orthorhombic La4NbO2 in Cmcm, #63 was studied in ML-r2SCAN+rVV10, where its elastic shear modulus equals 35 GPa.
Within ML-r2SCAN meta-GGA, tetragonal Hf4O5N2 in I4cm, #108 is found to have a m_h* of 1.7 m_0.
amorphous SiAsSbS (atomic ratio Si:As:Sb:S = 13:46:36:5) was studied in ML-r2SCAN+rVV10 (remark: a learned potential made the glass), where its ΔE_form equals 0.1 eV per atom.
tetragonal La2Ru4SnSb in P4/mmm, #123 was studied in ML-r2SCAN, quasi-harmonic to first order, where its r2SCAN-calculated average linear thermal expansivity at T = 300 K equals 11 ppm/°C.
Within ML-HSEsol, monoclinic Be2Cd2SSe3 in C2, #5 is found to have a static ε_r of 9.
Within ML-r2SCAN+rVV10 with HSE06 band edges, the TiN (100) [Fm-3m]/CaWO4 (101) [I41/a] interface (remark: this method failed a lab check) is found to have an E_c − E_F at the interface of 0.7 eV.
the Ta (110) [Im-3m]/BaZrO3 (100) [Pm-3m] interface was studied in ML-r2SCAN+rVV10 with HSE06 band edges (remark: this method failed a lab check), where its E_c − E_F at the interface equals 0.9 eV.
Within ML-r2SCAN+rVV10 with HSE06 band edges, monolayer PtTe2 on HfTe2 (remark: this method failed a lab check) is found to have an E_c − E_F at the interface of 0.8 eV.
Within ML-HSE06 hybrid DFT, monoclinic PdGeS3 in C2, #5 is found to have a predicted band gap of 2.2 eV.
The (101) surface of Y4Pt7Si5 in I4/mmm was studied in ML-r2SCAN meta-GGA, where its work function equals 3.7 eV.
Within ML-GW (G0W0 from HSE06), monoclinic In2GeB6Te4As10 in C2/c, #15 is found to have a predicted band gap of 1.4 eV.
Within ML-r2SCAN meta-GGA, tetragonal Ba2SrZr2O7 in I4/mmm, #139 (evaluated at temperature T = 300 K) is found to have a lattice thermal conductivity κ_pure of isotopically pure material of 2.4 W/m·K.
tetragonal TiCo3B in P4/mbm, #127 was studied in ML-r2SCAN meta-GGA, where its intraband plasma frequency equals 1.9 eV.
Within ML-HSE06 hybrid DFT, bromine on the tin site (BrSn) in orthorhombic In4SnSe7 in Pmn21, #31 (remark: further charges may be stable) is found to have a (0/1+) thermodynamic transition level above the valence band edge of 1.0 eV.
Within ML-r2SCAN+rVV10 with HSE06 band edges, a selenium vacancy (VSe) in triclinic Li2SnHgBi4Se7S3 in P-1, #2 (in the growth regime where the defect forms most readily) (remark: further charges may be stable) is found to have a formation energy with the Fermi level at midgap of 0.6 eV.
Within ML-r2SCAN+rVV10, an Y2BiO2 (103) [I4/mmm]/Pd (110) [Fm-3m] junction, coincidence cell 3 (remark: this method failed a lab check) is found to have an interface separation energy of 2.3 J/m².
amorphous Sn–Ti–Ga–O (14.2 at.% Sn, 12.5 at.% Ti, 8 at.% Ga and 65.3 at.% O) was studied in ML-r2SCAN+rVV10 (remark: a learned potential made the glass), where its mass density equals 5.4 g/cm³.
tetragonal Hf5CoSb2 in I4/mcm, #140 was studied in ML-r2SCAN meta-GGA, where its predicted band gap equals 0.0 eV.
Within ML-r2SCAN meta-GGA, the trigonal Na3MgP (10-14) surface in P-3m1, #164 is found to have a work function of 2.7 eV.
Y6Zr3Sc3PN2O15 in Cm was studied in ML-r2SCAN meta-GGA, where its electronic part of the relative permittivity (ε_el) equals 5.1.
Within ML-r2SCAN+rVV10 with HSE06 band edges, monolayer ZrNCl contacted by Pb (110) (remark: this method failed a lab check) is found to have an E_c − E_F at the interface of 0.1 eV.
orthorhombic Pd3GaBi2 in Cmc21, #36 was studied in ML-r2SCAN meta-GGA, where its formation energy equals -0.3 eV per atom.
the InAlAs2 (001)/ScIn3 interface was studied in ML-r2SCAN with HSE06 band edges (remark: this method failed a lab check), where its E_c − E_F at the interface equals 0.2 eV.
Within ML-r2SCAN+rVV10, a SrMg2Sb2 (0001) [P-3m1]/TeO2 (100) [P41212] junction (remark: this method failed a lab check) is found to have an interface separation energy of 1.2 J/m².